Surrogate-model predictions

formula & symmetry & case & functional & remark & result \\
\hline
4H-SiC & - & C_Si-Cr_i pair & estimated HSE06 & - & stabilization energy of the pair in C_Si(0) + Cr_i(+2) → C_Si–Cr_i(+2) 1.63 eV \\
SnO2 & P42/mnm & mobile interstitial Si carrying total charge +2, rutile & ML-r2SCAN & - & diffusion barrier 1.04 eV \\
C & Fd-3m & substitutional Pd on the C site as a nearest neighbour of substitutional As on the C site & estimated HSE06 & - & neutral binding energy 3.83 eV \\
hafnon, HfSiO4 & - & Bi interstitial with charge -1 & ML-predicted r2SCAN & - & migration barrier 0.58 eV \\
cubic BN & - & Y_B-B_i complex & surrogate HSE06 & - & E_B (neutral) 1.38 eV \\
α-Al2O3 & - & Zr-on-Al substitution adjacent to substitutional Cu on the Al site & estimated HSE06 & - & binding energy (positive if they attract) (Cu_Al(-2) + Zr_Al(+1) → Cu_Al–Zr_Al(-1)) 1.49 eV \\
zinc blende BAs & - & interstitial vanadium diffusion, charge state -1 & ML-estimated HSE06 & - & migration barrier 2.36 eV \\
baddeleyite-type HfO2 & - & O at a Hf site paired with Sn substituting for Hf & ML-HSE06 & - & binding energy evaluated at the host's own trapped hole's level 0.32 eV \\
wurtzite ZnO & - & complex of substitutional Ag on the Zn site and one Si atom in place of a host O atom at nearest-neighbour separation & ML-predicted HSE06 & shallow levels aren't counted & +1/0 level relative to the VBM 1.7 eV \\
monoclinic ZrO2 & - & C on O's site next to Lu on Zr's site & ML-predicted HSE06 & shallow levels aren't counted & CBM-referenced depth of ε(+5/+3) 2.62 eV \\
α-quartz SiO2 & - & complex of As in place of one Si atom and an extra, interstitial N atom & ML-estimated HSE06 & shallow levels aren't counted & thermodynamic +2/+1 level above the valence band 0.72 eV \\
crystalline InGaZnO4, with Ga and Zn ordered in rows & - & Na at a site normally held by In as a nearest neighbour of the Li_Ga substitutional defect & ML-predicted HSE06 & - & association energy for Li_Ga(0) + Na_In(0) → Li_Ga–Na_In(0) 1.14 eV \\
rhombohedral LaAlO3 & - & vacant La site beside Br replacing an O atom & estimated HSE06 & shallow levels aren't counted & transition level for +3/+2 relative to the VBM 0.58 eV \\
bulk 2H-MoS2 & - & first-neighbour pair formed by one Zr atom in place of a host Mo atom and Nb occupying one Mo site & ML-estimated HSE06 & - & binding energy of the complex formed via Nb_Mo(-1) + Zr_Mo(-2) → Nb_Mo–Zr_Mo(-3) -0.96 eV \\
2H-AlN & - & barium on the aluminum site next to a Sn_Al substitution & ML-estimated HSE06 & shallow levels aren't counted & E(+2/+1) − E_VBM 0.63 eV \\
diamond cubic Si & Fd-3m & complex of Sn on the Si site and interstitial Mn & ML-predicted HSE06 & - & binding energy (positive if they attract) (Sn_Si(0) + Mn_i(+2) → Sn_Si–Mn_i(+2)) 0.1 eV \\
zinc-blende SiGe & - & Mg-on-Ge substitution and Ga at a site normally held by Si on neighbouring sites, an ordered alloy & surrogate HSE06 & shallow levels aren't counted & energy of the 0/-1 transition below the conduction band bottom 0.96 eV \\
β-Si3N4 & - & nearest-neighbor pair of Sn on the Si site and an In atom occupying a Si site & ML-estimated HSE06 & - & binding energy (Fermi level at the valence band's top) 0.01 eV \\
β-Ga2O3 & - & 1NN complex of one C atom in place of a host Ga atom with interstitial F & ML-HSE06 & - & energy released by the reaction C_Ga(+1) + F_i(+1) → C_Ga–F_i(+2) 1.01 eV \\
zinc-blende CdTe & - & Si on Cd's site next to Sr on Cd's site & ML-estimated HSE06 & shallow levels aren't counted & thermodynamic +2/0 level above the valence band 1.3 eV \\
rutile GeO2 & - & Na on the Ge sublattice paired with an interstitial Cl atom at nearest-neighbour distance & ML-predicted HSE06 & - & charge-neutral pair binding energy 4.95 eV \\
Si2N2O & Cmc21 & migration of interstitial W, orthorhombic, charge 0 & estimated HSE06 & - & migration energy 0.92 eV \\
wurtzite GaN & - & complex of carbon at a nitrogen site and a potassium atom at an interstitial site & ML-estimated HSE06 & - & defect-pair binding energy for C_N(0) + K_i(+1) → C_N–K_i(+1) 0.26 eV \\
Hf0.5Zr0.5O2 in hafnia's polar orthorhombic form, with Hf and Zr in alternate (001) planes & - & 1NN complex of the P-on-Zr substitution with a single Mg atom replacing Zr & ML-HSE06 & - & fixed-charge binding energy (q = -5) -0.38 eV \\